Estimates for ideal, clean interfaces

film of SrNb₄O₆(001) on Co₂FeAl(100) by ML-r2SCAN+rVV10 -> work of interfacial separation 2.87 J/m²
film of TiIr₃(110) on Ag(110) by ML-r2SCAN+rVV10 -> work of interfacial separation 2.87 J/m²
film of Pd₄S(100) on TaVO₅(100) by ML-r2SCAN+rVV10 (remark: this method failed a lab check: work of separation) -> work of interfacial separation 0.71 J/m²
Cmcm ZrGe2(010) on Fm-3m ScSe(100) by ML-r2SCAN+rVV10 -> work of interfacial separation 2.69 J/m²
Al(001) deposited on Sr-terminated SrSnO₃(010) (orthorhombic perovskite structure) by ML-r2SCAN+rVV10 (remark: this method failed a lab check: a work of adhesion's change between two substrates) -> work of separation (WoS) 1.43 J/m²
film of TaS₃(102̄) on ScAlN₂(010) [wurtzite (10-10)] by ML-r2SCAN+rVV10 (remark: this method failed a lab check: work of separation) -> work of interfacial separation 1.3 J/m²
film of VN(100) on cubic CuI(100) by ML-r2SCAN+rVV10 (remark: this method failed a lab check: work of separation) -> work of interfacial separation 0.76 J/m²
film of NiS(112̄0) on HfW₂(100) by ML-r2SCAN+rVV10 -> work of interfacial separation 4.42 J/m²
film of ZnSb₂O₆(101) on Ag₄SiO₄(110) by ML-r2SCAN+rVV10 -> work of interfacial separation 1.29 J/m²
film of hexagonal MoTe₂(0001) on InN(112̄0) by ML-r2SCAN+rVV10 -> work of interfacial separation 0.47 J/m²
film of Ir₂Si(001) on LaZn(100) by ML-r2SCAN+rVV10 -> work of interfacial separation 3.52 J/m²
film of MoP(101̄0) on NbTe₄(111) by ML-r2SCAN+rVV10 -> work of interfacial separation 0.91 J/m²